crystal  theory  remark  electron Schottky barrier [eV]
N-terminated diamond (110) with a PdH overlayer  ML-r2SCAN with HSE06 band edges  this method failed a lab check  2.34